Calculated results with some random noise added

{"compound": "monoclinic HfO2", "space_group": "P21/c", "system": "Sn on Hf's site next to interstitial O", "method": "approximate DFT-HSE06", "association energy (isolated defects minus complex) for Sn_{Hf} (q = 0) + Oᵢ (q = +1) ⇌ (Sn_{Hf}–Oᵢ) (q = +1) [eV]": -0.13}